# Predictions of a model fitted to DFT for known or invented materials (not simulated directly)

Calculations on BeTe(110) covered by Ti2Pd3 with ML-r2SCAN yield an energy per unit interface area of 0.5 J m-2.